## Mg4Zn4TeS7 (space group F-43m)
ML-r2SCAN+rVV10 and r2SCAN results
electron Frohlich coupling: 0.65

## CaLaMg4Ir2 (space group Amm2)
ML-r2SCAN results
Young's modulus: 71 GPa

## PdAuSb2 (space group P-3m1)
ML-r2SCAN results
unscreened plasma energy of free electrons: 6.48 eV

## Sr6In11Ga9Ni12Pd2 (space group P-4m2)
ML-r2SCAN results
cohesive energy: 3.59 eV/atom

## Ba8Fe2P2Rh3 (space group R-3m)
ML-r2SCAN results
elastic constant (C44): 7.3 GPa

## Nb2CN (space group Fd-3m)
ML-r2SCAN results
plasmonic quality −ε1/ε2 at 633 nm: 0.74

## Sc2Au4Y5 (space group Fmmm)
ML-r2SCAN results
Debye temperature: 213 K

## Y2Fe2C3 (space group C2/m)
ML-r2SCAN results
Debye temperature of the mean phonon frequency: 666 K

## SrCaSb (space group I4/mmm), (001) surface
ML-r2SCAN results
tensile surface stress averaged over directions: 0.72 N/m

## HfAlZn2Ga2 (space group P-3m1)
ML-r2SCAN results
states at Fermi level: 0.252 per eV per atom

## BaAlP (space group P-6m2)
ML-r2SCAN results
Poisson ratio: 0.218

## Y7Zn11Ag4Au (space group I4/mmm)
ML-r2SCAN results
reflectance (633 nm): 60.8 %

## Ti4ZnCo3Ir3 (space group Pm)
ML-r2SCAN results
interband ε2 (3 eV): 27.0

## Ho3Sn2Ge3Pd12Rh16 (space group R-3)
ML-r2SCAN results
absorption of a small sphere in water (400 to 700 nm): 14.8 μm²/μm³

## Hf3Mn2Rh (space group P4/mmm)
ML-r2SCAN results
resistivity times mean free path: 16.2 ×10⁻¹⁶ Ω m²

## Sr4Ca4RhAu2 (space group C2/c)
ML-r2SCAN results
interband ε2 (1.5 eV): 14.5